Machine-learning estimates, not calculations

We ran ML-predicted r²SCAN on I migration by the vacancy mechanism in InP (space group F-43m) (zinc-blende, on P's site, paired with a vacancy of P, charge +3) and found that its migration barrier is 2.44 eV.